# Surrogate-model predictions for real and hypothetical materials

We ran ML-r2SCAN+U on RbCuAlO3 [Pmma] and found that its estimated direct band gap is 2.24 eV.
When Cs2K2TiSiF12 [P-3m1, #164] is calculated with ML-hybrid DFT (HSE06), the estimated direct band gap is 6.60 eV.
When PrSc3Te2Cl4O2 [P2_1/m, #11] is calculated with ML-r2SCAN+rVV10 (remark: 4f levels left out), the estimated direct band gap is 1.09 eV.
When IrBS3 [R-3c] is calculated with ML-DFT (r2SCAN), the estimated direct band gap is 1.70 eV.
We ran ML-hybrid DFT (HSE06) on BaLaCuTeS2 [Cmcm, #63] and found that its estimated direct band gap is 1.78 eV.
When PuTl2V4Zn4Bi2O24 [Cm, #8] is calculated with ML-hybrid DFT (HSE06), the estimated direct band gap is 2.17 eV.
When Mg2SnPBr3 [P2_1/m, #11] is calculated with ML-r2SCAN+rVV10, the estimated direct band gap is 1.55 eV.
We ran ML-hybrid DFT (HSE06) on BaTmMn2O5 [P4/nmm, #129] (remark: 4f levels left out) and found that its estimated direct band gap is 1.56 eV.
When SiSbS3 [R-3, #148] is calculated with ML-hybrid DFT (HSE06), the estimated direct band gap is 1.73 eV.
When MgW2O5 [R-3c, #167] is calculated with ML-DFT (r2SCAN), the estimated direct band gap is 1.33 eV.
When Li3Dy3Ni3Mo4W9O48 [P-1, #2] is calculated with ML-hybrid DFT (HSE06) (remark: 4f levels left out), the estimated direct band gap is 4.22 eV.
When RaBePoO6 [P312, #149] is calculated with ML-hybrid DFT (HSE06), the estimated direct band gap is 2.64 eV.
When BiZn2TaO6 [R3, #146] is calculated with ML-hybrid DFT (HSE06), the estimated direct band gap is 4.18 eV.
We ran ML-r2SCAN+rVV10 on BSbSe4 [I-4, #82] and found that its estimated direct band gap is 1.22 eV.
When Na2Re4O7(SeO3)4 [P-1, #2] is calculated with ML-DFT (r2SCAN), the estimated direct band gap is 1.13 eV.
When Cs3NaBe2H8 [P-3m1, #164] is calculated with ML-DFT (r2SCAN), the estimated direct band gap is 4.67 eV.